ML estimates for real and hypothetical materials (not first-principles results):

[ML-HSE06 hybrid DFT] Fe-langasite Ba3Fe3SbSi2O14: clamped-ion dielectric permittivity ε(∞) = 3.41
[ML-r2SCAN+U and HSE06] Ca2 Ge1 O6 W1 [C2/m]: clamped-ion dielectric permittivity ε(∞) = 4.78
[ML-HSE06 hybrid DFT] O2 Rb1 Tm1 [R-3m]: clamped-ion dielectric permittivity ε(∞) = 3.33
[ML-HSE06 hybrid DFT] Mg2 Ni2 O12 Rh1 Sc1 Ta2 [P2_1]: clamped-ion dielectric permittivity ε(∞) = 4.47
[ML-HSE06 hybrid DFT] LiNH2 [I-4]: clamped-ion dielectric permittivity ε(∞) = 2.48
[ML-r2SCAN meta-GGA] AgInBr4 [P212121]: r2SCAN-calculated ε_inf = 3.66
[ML-r2SCAN0] Hg1 La6 O16 Sc2 Sr3 [R3]: clamped-ion dielectric permittivity ε(∞) = 3.77
[ML-r2SCAN and r2SCAN+rVV10] La17 O36 Sb1 Sc6 [P1]: clamped-ion dielectric permittivity ε(∞) = 4.27
[ML-r2SCAN meta-GGA] Rb3GePF12 [Fmm2]: clamped-ion dielectric permittivity ε(∞) = 1.89
[ML-r2SCAN0] Gd5 O12 Sc3 [R-3]: clamped-ion dielectric permittivity ε(∞) = 3.59
[ML-r2SCAN meta-GGA] Lu1 P2 S6 Tl1 [P2_1]: r2SCAN-calculated ε_inf = 5.62
[ML-HSE06 hybrid DFT] Cd1 Mn2 Se3 Si1 Te1 [Cm]: clamped-ion dielectric permittivity ε(∞) = 6.49
[ML-r2SCAN meta-GGA] Cd1 Cl4 Na2 [Fd-3m]: r2SCAN-calculated ε_inf = 2.58
[ML-HSE06 hybrid DFT] BaCaMgH6 [R3]: clamped-ion dielectric permittivity ε(∞) = 3.85
[ML-r2SCAN meta-GGA] Ce1 N2 Na2 [P-3m1]: clamped-ion dielectric permittivity ε(∞) = 6.76
[ML-r2SCAN meta-GGA] Al6 P5 Sb1 [C2]: r2SCAN-calculated ε_inf = 7.95
[ML-r2SCANh] RhV3S6 [P6322]: clamped-ion dielectric permittivity ε(∞) = 18.1
[ML-r2SCANh] Ba1 N2 O1 Te1 [Pna2_1]: clamped-ion dielectric permittivity ε(∞) = 4.45
[ML-r2SCAN meta-GGA] K2 Se3 Sn1 [P-1]: r2SCAN-calculated ε_inf = 4.21
[ML-r2SCAN meta-GGA] Cu1 La4 Na1 O8 [Cmmm]: clamped-ion dielectric permittivity ε(∞) = 4.98
[ML-HSE06, on the structure from r2SCAN] ordered Sr2Zr1.5Ti1.5O8 [C2]: HSE06 electronic dielectric constant = 4.58
[ML-HSE06 hybrid DFT] Au1 In1 Se2 [Fdd2]: clamped-ion dielectric permittivity ε(∞) = 6.91
[ML-HSE06 hybrid DFT] Cu2 Mo1 O19 Pd2 Te4 [P2_1/c]: clamped-ion dielectric permittivity ε(∞) = 5.00
[ML-r2SCAN and PBEsol+U] Al2 Hg5 Te8 [I-4m2]: clamped-ion dielectric permittivity ε(∞) = 11.8
[ML-HSEsol] CrSbTe [P213]: clamped-ion dielectric permittivity ε(∞) = 17.4
[ML-r2SCAN meta-GGA] C6 K3 N12 Re2 Si4 Y9 [P-1]: r2SCAN-calculated ε_inf = 7.09
[ML-r2SCAN and r2SCAN+rVV10] F6 Ge1 Hg3 S2 [P-3m1]: clamped-ion dielectric permittivity ε(∞) = 3.66
[ML-r2SCAN meta-GGA] Bi1 Br4 Cs1 [C2/c]: r2SCAN-calculated ε_inf = 3.55
[ML-r2SCAN and r2SCAN+rVV10] C8H20GaAgO4 [P2_12_12]: clamped-ion dielectric permittivity ε(∞) = 2.46
[ML-HSE06, on the structure from r2SCAN] Ge1 In1 O6 [Cmcm]: HSE06 electronic dielectric constant = 3.31
[ML-HSE06 hybrid DFT] Ga1 La2 Nb1 O7 [P-42m]: clamped-ion dielectric permittivity ε(∞) = 4.22
[ML-r2SCAN meta-GGA] Nd1 O3 Tl1 [Pnma]: clamped-ion dielectric permittivity ε(∞) = 5.56